ML-r2SCAN gives the (213̄0) face of Th₇Sb₆F₁₀ (P6̄, #174) (from the bulk band edges) an ionization potential of 3.7 eV.
an ML model of a dielectric-dependent hybrid+SOC gives the β-(InₓGa₁₋ₓ)₂O₃ (x = 0.125)–β-AlGaO₃ heterointerface (substrate: β-Al₂O₃(001)) (remark: this method failed a lab check) an electron barrier from the first layer into the second of 1.3 eV.
ML-r2SCAN gives Mn3MoSe6 (R-3) a resistivity at 300 K of 139 μΩ cm.
ML-RPBE predicts that the (100) face of Ho₂SeS₂ (C2/c, #15) has an adsorption energy of N by RPBE of 1.7 eV.
ML-r2SCAN with HSE06 band edges gives NbAl3 on Si(111), with segregated In (remark: this method failed a lab check) an electron barrier of 0.6 eV.
ML-r2SCAN gives Y₇Ge₆ (Pnma, #62) a formation energy of -1.0 eV per atom.
an ML model of a dielectric-dependent hybrid+SOC gives the SrₓPb₁₋ₓSnO₃ (x = 0.5)–Ba₀.₅Sr₀.₅Sn₀.₇₅Ge₀.₂₅O₃ heterointerface (substrate: SrZr₀.₂₅Ti₀.₇₅O₃(001)) (remark: this method failed a lab check) a hole barrier from the first layer into the second of 1.0 eV.
ML-r2SCAN with HSE06's shift gives a-Si₀.₉₁Al₀.₀₉OxNy (N/(N+O) = 0.35) (remark: a learned potential made the glass; this method failed a lab check) an estimated Tauc gap of 5.5 eV.